Estimates, from a fitted model

Ba2Si3Bi4Te2O18: ML-estimated high-frequency dielectric constant = 4.41